Surrogate-model predictions

* cubic BaNbO3 (100)/C15 PrPt2 (110) interface: ML-estimated r2SCAN+rVV10 ideal work of separation (W_sep) 2.09 J/m²